Estimates, from a fitted model

For each compound: ML-estimated volume per atom [Å^3]; ML-estimated polycrystalline shear modulus [GPa]; ML-estimated modulus of compression [gigapascals]; ML-estimated enthalpy of formation [eV/atom]
AlRb3Te3, 41.7, 6.6, 14, -1.13
Gd1.9Ho0.1Co7, 14.68, 49.1, 120, -0.19
HoC5Co [P4/mmm, no. 123], 11.23, 69, 140, -0.07
TaH2, 7.77, 68, 180, -0.16
IrNaRb2C6N6, 19.25, 9.5, 21, -0.23
Os4YGe12, 16.89, 74, 150, -0.23
NiMgLi, 15.30, 22.5, 49, -0.10
RhOF, 11.03, 58, 150, -1.30
BIn2PH6C4F6 [Pa-3], 12.82, 6.0, 13, -1.10
La5O2Cl9, 24.8, 21.2, 52, -3.07
Y2LiSn2S2O5, 15.73, 44.2, 90, -2.47
Rb0.05K0.95Br, 36.5, 7.5, 15, -2.04
Pb2Ni2Sr, 22.4, 20.2, 56, -0.27
K6As2H24C12S5, 13.77, 5.6, 10, -0.23
Ta0.05Mo0.95B2, 8.60, 192, 300, -0.42
Ga3Li9Sb8O29, 10.49, 71, 120, -1.97